Ti5HfC5 (space group P3m1) | ML-r²SCAN | Debye temperature 715 K